Surrogate-model predictions

When substitutional Ga on the O site immediately neighbouring the Cu-on-Sn substitution in litharge-type SnO is calculated with surrogate HSE06, the binding energy (positive if they attract) (Cu_Sn(0) + Ga_O(+3) → Cu_Sn–Ga_O(+3)) is 1.55 eV. When the V_Si-N_i complex in alpha-quartz SiO2 (space group P3221) is calculated with ML-estimated HSE06, the binding energy of the pair in charge state -5 is -1.51 eV. We ran ML-estimated HSE06 on Cl in place of one O atom next to a Zn_Al substitution in θ-Al2O3 and found that its Fermi-level-dependent binding energy at the conduction band's bottom is 0.71 eV. When yttrium on the germanium site beside gallium replacing a germanium atom in quartz-type GeO2 is calculated with ML-estimated HSE06, the binding energy (positive if they attract) (Ga_Ge(-1) + Y_Ge(0) → Ga_Ge–Y_Ge(-1)) is 0.68 eV.